Machine-learning estimates, not calculations

[ML-predicted r2SCAN+rVV10] hexagonal NbSe₂(0001) with a tetragonal Ta₂B(001) overlayer: work of separation = 2.6 J/m²
[ML-predicted r2SCAN+rVV10] I4/mcm Ta2Ni(110) on P6/mmm YCo5(11-21): work of separation = 4.7 J/m²
[ML-predicted r2SCAN+rVV10] P4/nmm TaMoN(001) on I41/amd Sn(110): work of separation = 1.3 J/m²
[ML-predicted r2SCAN+rVV10] Li(110) deposited on corundum-structured Ga₂O₃(0001) (remark: this method failed a lab check: a work of adhesion's change between two substrates): work of separation = 2.6 J/m²
[ML-predicted r2SCAN+rVV10] hexagonal TaB₂(0001) with a rutile IrO₂(101) overlayer: work of separation = 5.6 J/m²
[ML-predicted r2SCAN+rVV10] SiO₂(001) [P4₁2₁2] with a tetragonal Nb₅Te₄(100) overlayer (remark: this method failed a lab check: work of separation): work of separation = 1.1 J/m²
[ML-predicted r2SCAN+rVV10] Heusler Co₂FeSi(100) with a hexagonal PtSn(101̄0) overlayer: work of separation = 2.5 J/m²
[ML-predicted r2SCAN+rVV10] Pt(001) on V2O5(001) (shcherbinaite structure) (remark: this method failed a lab check: a work of adhesion's change between two substrates): work of separation = 0.8 J/m²